# A fitted model's guesses for materials that may not exist

## largely disordered BeSc/amorphous Al2O3 interface
ML-r2SCAN results
remark: a learned potential made the glass
unrelaxed work of separation: 4.3 J/m²

## YAg/N-terminated diamond(001) interface
ML-r²SCAN with HSE06 band edges results
remark: this method failed a lab check
electron barrier: 3.6 eV

## ordered Ga1.5Al0.5O3 (P42/nnm, no. 134), Al/Ga site exchange, charge: 0
ML-r2SCAN results
energy to exchange two nearby atoms: -0.1 eV

## K2LiAlP2 (Ibam, no. 72), Mg replacing Li
ML-DD-RSH-CAM results
remark: further charges may be stable
transition level above valence band (0/-1): 3.1 eV

## (10-10) CaO surface (P3221, no. 154), from the bulk band edges
ML-HSE06 results
ionization potential: 5.1 eV

## (0001) Zr3Pd7Ga2 surface (R-3m, no. 166)
ML-RPBE results
adsorption energy of N by RPBE: -0.3 eV

## wolframite InNbO4, Ir replacing Nb
ML-HSE06 results
remark: further charges may be stable
transition level above valence band (0/-1): 2.3 eV

## (0001) BaMg2P2 surface (P-3m1, no. 164), from the bulk band edges
ML-r²SCAN+rVV10 results
ionization potential: 4.0 eV

## K2VBr2Cl4 (I4/mmm, no. 139)
ML-r²SCAN+U+rVV10 results
hole mass: 2.3 m_e

## CsLiTlCrF6 (F-43m, no. 216)
ML-r2SCAN results
shear modulus: 23 GPa

## amorphous Si0.7Y0.3O1.85
an ML model of a learned potential results
density: 3.1 g/cm³

## Ca5TaAs2N3 (P21/c)
ML-r2SCAN results
static permittivity: 16

## trigonal BaMg2Sb2(0001) contacted by cubic LaH2(110)
ML-r²SCAN+rVV10 with HSE06 band edges results
remark: this method failed a lab check
electron barrier: 0.1 eV

## Ag2ThF6 (Immm, no. 71)
ML-r2SCAN results
estimated band gap: 2.8 eV

## cubic RbAu(110)/cubic Si(100) interface, coincidence cell 4
ML-r²SCAN+rVV10 results
remark: this method failed a lab check
work of separation: 1.3 J/m²

## Y6PdAg5 (Cmmm)
ML-r2SCAN results
energy of formation: -0.4 eV per atom